Surrogate-model predictions

## P6/mmm BaAg5(11-21) on Fm-3m K2Se(110)
estimated r²SCAN+rVV10 results
remark: this method failed a lab check: work of separation
work of separation per unit area: 0.68 J/m^2

## SrNb4O6(001) covered by MoC(11-20)
estimated r²SCAN+rVV10 results
work of separation per unit area: 1.8 J/m^2

## BaGeO3(001) covered by ScAs(100)
estimated r²SCAN+rVV10 results
remark: this method failed a lab check: work of separation
work of separation per unit area: 0.67 J/m^2

## Cu2HgGeS4(110) covered by YB12(110)
estimated r²SCAN+rVV10 results
remark: this method failed a lab check: work of separation
work of separation per unit area: 1.91 J/m^2

## KZnF3(100) covered by AgBr(100)
estimated r²SCAN+rVV10 results
work of separation per unit area: 0.69 J/m^2

## NdHg(110) covered by HfW2(110)
estimated r²SCAN+rVV10 results
work of separation per unit area: 3.24 J/m^2

## P63/mmc WB2(0001) on Pnma ZrPtGe(001)
estimated r²SCAN+rVV10 results
work of separation per unit area: 4.65 J/m^2

## SiSe2(110) covered by CaNb2O4(100)
estimated r²SCAN+rVV10 results
work of separation per unit area: 0.75 J/m^2